# Properties predicted by machine learning for real and hypothetical materials (not simulated directly)

At the ML-r2SCAN+rVV10 level, trigonal ScCdGaCu₂Sb₄ (P3m1) shows a predicted band gap of 0.00 eV.
At the ML-DFT-HSE06 level, triclinic Sr₃BiO₇(001) (P1̄) (from the bulk band edges) shows an ionization potential of 5.04 eV.
According to ML-r2SCAN+rVV10, a neutral Ag vacancy in Ag2ZnSiTeSe3 (Cm) (Ag-rich) has a formation energy of 0.09 eV.
According to ML-DFT-r2SCAN, the (10-12) surface of YTiTaO6 (P-31c) has a surface energy of 1.05 J/m².